Machine-learning estimates, not calculations

1. tetragonal ZrO₂, migration of the vanadium interstitial, q=0: ML-r2SCAN meta-GGA migration barrier 2.01 eV
2. CdTe, mobile interstitial Sn with charge +1, zinc-blende: ML-predicted r2SCAN migration barrier 0.77 eV